A fitted model's guesses for known or invented materials.

[ML-r²SCAN + SOC] MgSr(SiO3)2 [C2/c, #15]: valence spin splitting coefficient α = 0.0000 eV Å
[ML-DFT-r2SCAN] C3H4AgN3 [Pna2_1, #33]: transverse sound speed = 1.74 km/s
[ML-r²SCAN+rVV10] InCrSe3 [Cmc2_1, #36]: largest spin moment within a sphere = 2.93 μB
[ML-DFT-r2SCAN] NaAgTeCO6 [R3, #146]: predicted gap slope with log volume = 0.91 eV